Machine-learning estimates, not calculations

Within ML-estimated r2SCAN+rVV10, the YAg (110) (Pm-3m)/Hf5Te4 (110) (I4/m) interface is found to have an interfacial work of separation of 1.54 J m⁻². Within ML-estimated r2SCAN+rVV10, P63/mmc Mg(10-10) on Fm-3m ScAs(100) is found to have an interfacial work of separation of 1.12 J m⁻². the Mo3Ga (110) (Pm-3n)/TaRuSb (110) (F-43m) interface was studied in ML-estimated r2SCAN+rVV10 (remark: this method failed a lab check: work of separation), where its interfacial work of separation equals 3.8 J m⁻². the CuAu (101) (P4/mmm)/Si3Ge (210) (P-4m2) [diamond structure (310)] interface was studied in ML-estimated r2SCAN+rVV10 (remark: this method failed a lab check: work of separation), where its interfacial work of separation equals 2.26 J m⁻². Within ML-estimated r2SCAN+rVV10, the ScRh3 (100) (Pm-3m)/Ca4Sb2O (001) (I4/mmm) interface (remark: this method failed a lab check: work of separation) is found to have an interfacial work of separation of 1.91 J m⁻². the titanium monosilicide (110) (Pnma)/molybdenum phosphide (10-10) (P-6m2) interface was studied in ML-estimated r2SCAN+rVV10, where its interfacial work of separation equals 2.69 J m⁻². the chrome carbide (001) (Pnma)/zinc indium telluride (100) (I-4) interface was studied in ML-estimated r2SCAN+rVV10 (remark: this method failed a lab check: work of separation), where its interfacial work of separation equals 1.84 J m⁻². the HfW2 (100) (Fd-3m)/TbHg (110) (Pm-3m) interface was studied in ML-estimated r2SCAN+rVV10, where its interfacial work of separation equals 3.47 J m⁻². Within ML-estimated r2SCAN+rVV10, the chromium dioxide (110) (P4_2/mnm)/FeAl3Si2 (001) (Pbcn) interface is found to have an interfacial work of separation of 3.41 J m⁻². Within ML-estimated r2SCAN+rVV10, P63/mmc Pr(0001) on P-421m AgYTe2(100) (remark: this method failed a lab check: work of separation) is found to have an interfacial work of separation of 1.48 J m⁻². the titanium disilicide (010) (Fddd)/zinc selenide (100) (F-43m) interface was studied in ML-estimated r2SCAN+rVV10 (remark: this method failed a lab check: work of separation), where its interfacial work of separation equals 1.01 J m⁻². Within ML-estimated r2SCAN+rVV10, the titanium (10-10) (P6_3/mmc)/calcium stannate (010) (Pnma) interface (remark: this method failed a lab check: work of separation) is found to have an interfacial work of separation of 4.51 J m⁻². Within ML-estimated r2SCAN+rVV10, I4/mmm MoSi2(110) on Fd-3m Si(100) (remark: this method failed a lab check: work of separation) is found to have an interfacial work of separation of 2.32 J m⁻². Within ML-estimated r2SCAN+rVV10, Pm-3m FeCo(110) on Fd-3m Mg2GeO4(110) (remark: this method failed a lab check: work of separation) is found to have an interfacial work of separation of 1.81 J m⁻². Within ML-estimated r2SCAN+rVV10, P63/mmc Co(0001) on P-3m1 Ag2BaS2(10-11) (remark: this method failed a lab check: work of separation) is found to have an interfacial work of separation of 1.31 J m⁻². F-43m ZnTe(110) on R-3m RbErS2(10-14) was studied in ML-estimated r2SCAN+rVV10, where its interfacial work of separation equals 0.4 J m⁻².